Approximate values from a learned model for real and hypothetical materials:

interface between Pt3Lu and ZrO2, interfacial oxygen 7 nm⁻² / ML-r²SCAN (remark: a learned potential made the glass) / rigid work of separation 3.76 J/m²
interface between WPt and SiO2 / ML-r²SCAN (remark: a learned potential made the glass) / rigid work of separation 0.77 J/m²
interface between YZr and HfO2 / ML-r²SCAN (remark: a learned potential made the glass) / rigid work of separation 3.63 J/m²
crystalline ZrV on amorphous HfO2 with 7 O/nm² between them / ML-r²SCAN (remark: a learned potential made the glass) / rigid work of separation 3.14 J/m²
RuY on amorphous HfO2 / ML-r²SCAN (remark: a learned potential made the glass) / rigid work of separation 3.25 J/m²
interface between IrW and Al2O3 / ML-r²SCAN (remark: a learned potential made the glass) / rigid work of separation 2.32 J/m²
interface between IrN and ZrO2 / ML-r²SCAN (remark: a learned potential made the glass) / rigid work of separation 2.08 J/m²
interface between crystalline Mo3CdN4 and Al2O3, interfacial oxygen 7 nm⁻² / ML-r²SCAN (remark: a learned potential made the glass) / rigid work of separation 2.78 J/m²
interface between largely disordered SrW and HfO2 / ML-r²SCAN (remark: a learned potential made the glass) / rigid work of separation 3.05 J/m²
Ta3Rh on amorphous HfO2 / ML-r²SCAN (remark: a learned potential made the glass) / rigid work of separation 3.20 J/m²
interface between crystalline Ru3Ti and ZrO2 / ML-r²SCAN (remark: a learned potential made the glass) / rigid work of separation 3.15 J/m²
interface between largely disordered PdTi and Al2O3, interfacial oxygen 7 nm⁻² / ML-r²SCAN (remark: a learned potential made the glass) / rigid work of separation 3.30 J/m²
interface between RuRh and HfO2 / ML-r²SCAN (remark: a learned potential made the glass) / rigid work of separation 1.87 J/m²
interface between Ti3Pd and Al2O3 / ML-r²SCAN (remark: a learned potential made the glass) / rigid work of separation 3.33 J/m²
interface between MnGa and HfO2 / ML-r²SCAN (remark: a learned potential made the glass) / rigid work of separation 0.80 J/m²
interface between crystalline Mo3Nb and SiO2 / ML-r²SCAN (remark: a learned potential made the glass) / rigid work of separation 1.79 J/m²